Estimated by a model fitted to DFT

Formula & System & Method & Neutral complex dissociation energy [eV] \\
\hline
bixbyite In2O3 & Mg on In's site next to interstitial O & ML-HSE06 & 1.4 \\